ML-r²SCAN+U gives SnNiBeO<sub>4</sub>(011) in Imma a surface formation energy of 1.3 J m⁻².
ML-r²SCAN+U predicts that MgMnHf<sub>8</sub>P<sub>12</sub>O<sub>48</sub> in R-3 has a formation energy from the elements of -3.1 eV/atom.